Neural-network predictions (not first-principles results)

| formula | symmetry | system | functional | remark | result |
|---|---|---|---|---|---|
| tantalum hemicarbide (01-11) [P-3m1]/praseodymium oxyselenide (0001) [P-3m1] Schottky contact | - | - | ML-r2SCAN+rVV10 with HSE06 band edges | this method failed a lab check; 4f levels left out | electron barrier 0.8 eV |
| CuCd2GaSe4 | I-42m | (001) surface, from the bulk band edges | ML-r2SCAN+rVV10 | - | ionization energy 4.8 eV |
| Pu2Zn6SbO15 (0001) surface | P-6 | from the bulk band edges | ML-HSE06 hybrid DFT | - | ionization energy 7.8 eV |
| Ag3AlP2 | I-42d | - | ML-r2SCAN+rVV10 | - | bulk modulus 91 GPa |
| CsKGeS2 | P-1 | - | ML-r2SCAN meta-GGA | - | estimated band gap 2.1 eV |
| amorphous Si85Mg11Bi4 oxide | - | - | ML-r2SCAN+rVV10 | a learned potential made the glass | density 2.5 g/cm³ |
| Sc2MoO6 | Pbca | - | ML-r2SCAN meta-GGA | - | static permittivity 40 |
| gold(111)/monolayer WSSe (S side down) | - | - | ML-r2SCAN+rVV10 | - | unrelaxed work of separation 0.6 J/m² |
| InAsSb (Sb content 12.5%)/AlGaSb (Al content 75%) heterojunction, strained to InAs (001) | - | - | ML-HSE06 + spin-orbit coupling | this method failed a lab check | electron barrier from the first layer into the second 1.4 eV |
| CaYIr2Al (010) surface | Imm2 | - | ML-r2SCAN meta-GGA | - | surface energy 1.3 J/m2 |
| phosphorus mononitride (PN) | F-43m | (110)-oriented surface | ML-r2SCAN meta-GGA | - | ionization energy 6.7 eV |
| Ba9Sr6Ag7Ir | C2/m | - | ML-r2SCAN meta-GGA | - | bulk modulus 16 GPa |